These calculated values have been blurred a little, so none is exact

- 4H-SiC, C–C complex (C_Si–C_Si): approximate DFT-HSE06 binding energy for (C_Si–C_Si)⁰ formed from C_Si⁰ + C_Si⁰ (isolated defects minus complex) 0.02 eV
- alpha-Al2O3 (space group R-3c), C on O's site next to F on O's site: approximate DFT-HSE06 binding energy for (C_O–F_O)⁻³ formed from C_O⁻² + F_O⁻¹ (isolated defects minus complex) 0.55 eV
- monoclinic HfO2 (space group P21/c), C on O's site next to N on O's site: approximate DFT-HSE06 (remark: a level of C_O–N_O may be missing) E(−3/+1) - E_VBM 4.05 eV
- hexagonal GaN, P–H complex (P_N–Hᵢ): approximate DFT-HSE06 binding energy for Fermi level in the middle of the gap (isolated defects minus complex) 0.4 eV
- diamond cubic Si (space group Fd-3m), Bi–Si complex (Bi_Si–Siᵢ): approximate DFT-HSE06 binding energy for (Bi_Si–Siᵢ)⁰ formed from Bi_Si⁺¹ + Siᵢ⁻¹ (isolated defects minus complex) 0.62 eV
- ordered Hf₀.₅Zr₀.₅O₂ (space group Pc), Ga–Sc complex (Ga_Hf–Sc_Hf), modeled as an ordered alloy: approximate DFT-HSE06 (remark: the host may rearrange around Ga_Hf–Sc_Hf(0)) E(−2/0) - E_VBM 1.16 eV